# Surrogate-model predictions for known or invented materials (not simulated directly)

- monoclinic La$_{3}$Ta$_{3}$N$_{8}$ (P2$_{1}$/c, No. 14): ML-r²SCANh electronic permittivity 10
- rhombohedral KTl$_{7}$Si$_{2}$O$_{8}$ (R$\bar{3}$c, No. 167): ML-DFT-r2SCAN electronic permittivity by r2SCAN 5.1